Task: estimate the ML-HSE result for a C dopant on a N site (CN) in Ga3ScN4 [Cm] (remark: further charges may be stable).
Answer: (0/−) CTL above the VBM 1.12 eV

Task: estimate the ML-r2SCAN+rVV10 result for Mo(110) on CaF2(110) (fluorite structure) (remark: this method failed a lab check).
Answer: separation work 0.65 J m⁻²

Task: estimate the ML-r²SCAN result for a (101)-oriented RhTiB surface [Pnma].
Answer: workfunction 3.85 eV

Task: estimate the ML-HSE result for Sc4GaSnO [Cmcm].
Answer: predicted E_gap 0.00 eV

Task: estimate the ML-r2SCAN+rVV10 result for In2TiMg [P4/mmm].
Answer: bulk modulus B 75 GPa

Q: What does ML-r²SCAN give for a (02-21)-oriented Sc4GeTePbSe surface [R-3m]?
A: The workfunction is 3.88 eV.

Q: What does ML-r²SCAN give for Bi2RuZr6 [P-62m]?
A: The bulk modulus B is 112 GPa.

Q: What does ML-HSE06+SOC give for Al0.4375Ga0.5625As/Al0.4375Ga0.5625As0.25P0.75 on GaAs(001) (remark: this method failed a lab check)?
A: The conduction-band edge of Al0.4375Ga0.5625As0.25P0.75 above that of Al0.4375Ga0.5625As is -0.34 eV.

Q: What does ML-r2SCAN+rVV10 give for Ga2Mg2SeS4 [P-3m1]?
A: The conduction-band effective mass is 0.211 m₀.

Q: What does ML-r2SCAN+rVV10 give for melt-quenched amorphous Ge–Si–Sb–S (7 at.% Ge, 68 at.% Si, 11 at.% Sb and 14 at.% S) (remark: a learned potential made the glass)?
A: The Young's modulus (Y) is 74 GPa.

Q: What does ML-HSE give for Cs3TcO4 [P3m1]?
A: The predicted E_gap is 2.77 eV.

Q: What does ML-GGA-PBEsol give for the (11-20) surface of Nb5Si3 [P63/mcm]?
A: The workfunction is 4.47 eV.

Task: estimate the ML-HSE06+SOC result for Al0.6875Ga0.3125Sb/InAs0.875Sb0.125 on GaSb(001) (remark: this method failed a lab check).
Answer: valence-band edge of Al0.6875Ga0.3125Sb above that of InAs0.875Sb0.125 0.18 eV

Task: estimate the ML model of a dielectric-dependent hybrid+SOC result for BaSnO3/AgNbO3 on SrTiO3(001) (remark: this method failed a lab check).
Answer: conduction-band edge of AgNbO3 above that of BaSnO3 -0.24 eV

Task: estimate the ML-r²SCAN result for Th2Ge3As2Rh [P3m1].
Answer: predicted E_gap 0.00 eV

Q: What does ML-r²SCAN give for amorphous Si37Mg33Ta17Al13 oxynitride with 40% N (remark: a learned potential made the glass)?
A: The per-atom formation energy is -2.16 eV/atom.

Q: What does ML-r2SCAN+rVV10 give for CdAs2 [P41212] (remark: without LO-TO splitting)?
A: The ω_max(Γ) is 267 cm⁻¹.

Q: What does ML-r²SCAN give for a (010)-oriented InTeO3F surface [P2_1/m]?
A: The ionization potential (IP) is 7.18 eV.

Task: estimate the ML-r²SCAN result for CuAl2PC4 [I-4].
Answer: electronic contribution to the dielectric constant from r2SCAN 7.86

Q: What does ML-r2SCAN, quasi-harmonic to first order give for Ti3B4Se [R-3m]?
A: The mean linear thermal expansion coefficient at 300 K from r2SCAN is 7.0 ppm/°C.

Task: estimate the ML-r²SCAN result for Cd4TeS3 [P3m1].
Answer: electronic contribution to the dielectric constant from r2SCAN 6.24

Q: What does ML-r2SCAN with HSE06's shift give for amorphous La52Ga41Ta7 oxide (remark: a learned potential made the glass; this method failed a lab check)?
A: The predicted optical band gap (Tauc) is 4.87 eV.

Task: estimate the ML-HSE result for Zn8Mg14Ag22S9 [Amm2].
Answer: predicted E_gap 0.00 eV

Task: estimate the ML-r2SCAN+rVV10 with HSE06 band edges result for an iridium ditelluride contact to ML gallium telluride (remark: this method failed a lab check).
Answer: Schottky barrier height for electrons 1.06 eV